Estimates, from a fitted model

Columns: ML-estimated thermal conductivity [W/(cm K)]; ML-estimated Debye temperature Θ_D [K]; ML-estimated formation enthalpy per atom [eV per atom]; ML-estimated melting point [kelvins]; ML-estimated linear thermal expansion coefficient [10⁻⁶/K]
Si3As4 is 0.091 320 -0.12 1142 8.0
Sr0.208Ba0.8Mg0.984Fe0.005Co0.003C2O6 is 0.0274 420 -2.43 1246 16.3
CuCr1.46Sn0.54Se4 is 0.0113 230 -0.57 1187 10.8
RuP3 (Im-3) is 0.225 570 -0.58 1682 6.1
Ge0.41Sn0.59Sb2Te4 is 0.0061 170 -0.19 800 19.5
Cd9Sb3As2S6Cl9 is 0.0054 190 -0.81 810 19.6
Ca0.05Co0.95As3 is 0.088 410 -0.27 1279 9.2
CsHg2I5 is 0.00283 87 -0.69 550 33.1
Cu2O0.78N0.22 is 0.0392 190 -0.38 1401 1.3
Nb2RuS6 is 0.122 300 -0.98 1477 11.1
LiSmBi2 is 0.171 170 -0.81 1267 17.8
ordered K0.5Li1.5S is 0.0470 440 -1.49 1302 27.9
ZrAg2TeO6 is 0.0217 410 -1.67 1508 7.9
Li0.93GaAg0.07Se2 is 0.0301 250 -1.01 1125 10.0
ZnInAs2 is 0.050 260 -0.28 1134 7.5
Mg0.61Tm0.001W1.389O4 is 0.055 510 -2.34 1755 6.4